The numbers that follow are not calculations or measurements: all are machine-learned estimates of what the specified method would give. Some random noise has been added.

The table lists the ML-HSE06 pair stabilization energy (energy saved by combining two neutral defects into a neutral complex) for the Cl interstitial and interstitial C in adjacent positions in the wurtzite ZnO lattice as 3.90 eV.
For the In(101)/VSi-ended V3Si(001) (A15 structure) interface after the addition of 1.3e15 atoms/cm² of Cl (remark: not checked against measurements), the work of separation expected from ML-r2SCAN is 0.85 J/m².
With ML-r2SCAN+rVV10, the relaxed interfacial work of separation for a layer of In(101) on a substrate of rock salt-type ZrC(001) with a sheet density of 6.3e14 S atoms per cm² sandwiched between them (remark: this method has passed no lab check, and failed one on pairs that react) is 0.54 J/m².
Evaluating the dopant segregation energy for the Ag interstitial at the ScSb (relaxed from COD 1527139)/Si(001) interface (remark: an idealized interface) with ML-r2SCAN gives -2.3 eV.
With exchange and correlation described by ML-r2SCAN, the relaxed film-substrate work of separation for the interface between Au(001) and Al-ended 211 MAX-type Nb2AlC(0001) containing 4.0 atoms of S per square nanometre (remark: not checked against measurements) is about 1.25 J/m2.
